- PtSi (011) (Pnma)/SrTiO3 (110) (Pm-3m): ML-r²SCAN+rVV10 (remark: this method failed a lab check) work of separation 1.52 J/m²
- Na2CrTe2 [Pnnm], N on Te's site: ML-HSE06 (remark: further charges may be stable) transition level above valence band (0/-1) 0.64 eV
- La4ScGa5 [P4/mmm]: ML-r2SCAN plasma frequency 3.33 eV
- amorphous Co60Fe31Ta9: ML-r2SCAN (remark: a learned potential made the glass) density 9.66 g/cm³
- ZnAgPdCa [R3m, No. 160]: ML-r2SCAN plasma frequency 6.00 eV
- SnScTe4 [Cmc2_1, No. 36], neutral vacant tellurium site, tellurium chemical potential at its upper limit: ML-r²SCAN+D4 formation energy 0.40 eV
- NiAl (110)/La2SiO5 (100) (X1 oxyorthosilicate type) stack: ML-r²SCAN+rVV10 with HSE06 band edges electron barrier 2.45 eV
- CoSi (100) (P2_13)/AlSb (110) (F-43m): ML-r²SCAN+rVV10 (remark: this method failed a lab check) work of separation 1.63 J/m²
- Sn3Ag6As2Se5S7 [P-1, No. 2]: ML-r2SCAN electronic permittivity 8.7
- amorphous Zr75Co25 oxynitride with 50% N: ML-r²SCAN+rVV10 (remark: a learned potential made the glass) formation energy -2.29 eV/atom
- AcSi [Cmcm, No. 63]: ML-r2SCAN resistivity at 300 K 46.2 μΩ cm
- ZrC [Fm-3m, No. 225], C_i migration, path: the easiest: ML-r²SCAN on a learned potential's paths migration barrier 0.63 eV